Machine-learning estimates, not calculations

Crystal & Functional & Remark & Work of separation (WoS) [J m⁻²] \\
\hline
cubic Fe$_{4}$N(100)/rhombohedral KHoS$_{2}$(10$\bar{1}$1) & ML-predicted r²SCAN+rVV10 & this method failed a lab check: work of separation & 1.38 \\
R-3c Ga2O3(01-12) on P2/c ScNbO4(010) & ML-predicted r²SCAN+rVV10 & - & 2.02 \\
Pm-3m MgAu(100) on I4/mcm CoSn2(100) & ML-predicted r²SCAN+rVV10 & - & 1.84 \\
orthorhombic Rb$_{2}$P$_{3}$(001)/cubic PbS(100) & ML-predicted r²SCAN+rVV10 & - & 0.26 \\
cubic SrS(100)/hexagonal NaO(10$\bar{1}$0) & ML-predicted r²SCAN+rVV10 & - & 0.92 \\
cubic RbCaF$_{3}$(100)/rock-salt LiF(100) & ML-predicted r²SCAN+rVV10 & - & 0.45 \\
orthorhombic Ca$_{2}$Si(001)/orthorhombic BaGeO$_{3}$(001) & ML-predicted r²SCAN+rVV10 & - & 0.81 \\
orthorhombic Cu$_{2}$SnTe$_{3}$(010)/tetragonal BaSe$_{3}$(100) & ML-predicted r²SCAN+rVV10 & this method failed a lab check: work of separation & 0.34 \\